Rough figures, taken from calculations and perturbed at random

| Compound | Space group | System | Theory | Remark | Result |
|---|---|---|---|---|---|
| θ-Al2O3 | - | pair made of a hafnium-for-aluminum substitution and a nitrogen-for-oxygen substitution | approximate HSE06 | - | association energy for Hf_Al^0 + N_O^- -> (Hf_Al–N_O)^- (positive means attraction) 0.59 eV |
| monoclinic HfO2 | - | H_i migration, 1- charge state | approximate r²SCAN | The r2SCAN search in the smaller supercell gave a path whose top lies 0.5 eV above this path's highest saddle in that same cell | ΔEm for migration in the (1 0 0) plane 1.52 eV |
| GaN | - | pair made of a fluorine-for-nitrogen substitution and a vacancy on the gallium sublattice | approximate HSE06 | - | association energy for neutral pair from neutral constituents (positive means attraction) 5.38 eV |
| rutile GeO2 | P42/mnm | interstitial H next to interstitial H | approximate HSE06 | at or just beyond a band edge in HSE06 | (0/2+) transition level above the valence band 4.31 eV |
| α-quartz SiO2 | - | pair made of a gallium-for-silicon substitution and a hafnium-for-silicon substitution | approximate HSE06 | Ga_Si–Hf_Si(-1) is lower with its parts further apart | association energy for EF at the CBM (positive means attraction) -0.1 eV |
| h-BN | P63/mmc | Si on B's site next to a vacancy of B | approximate HSE06 | v_B can rearrange into a lower defect | association energy for neutral pair from neutral constituents (positive means attraction) 3.97 eV |
| β-Ga2O3 | C2/m | pair made of a germanium-for-gallium substitution and an oxygen interstitial | approximate HSE06 | - | association energy for Ge_Ga^+ + O_i^2- -> (Ge_Ga–O_i)^- (positive means attraction) 0.83 eV |
| hexagonal La2O3 | - | pair made of an aluminum-for-lanthanum substitution and an aluminum-for-lanthanum substitution | approximate HSE06 | - | (0/+) donor level above the valence band 0.48 eV |
| ZrHfO4 | Pc | pair made of a lanthanum-for-hafnium substitution and a tungsten-for-hafnium substitution, an ordered alloy | approximate HSE06 | - | (-/0) acceptor level above the valence band 3.8 eV |
| AlN | - | pair made of a calcium-for-aluminum substitution and a vacancy on the aluminum sublattice | approximate HSE06 | the host may rearrange around Ca_Al–v_Al(0); the host may rearrange around Ca_Al–v_Al(-1); Ca_Al–v_Al can rearrange into a lower defect | (-/0) acceptor level below the conduction band 3.47 eV |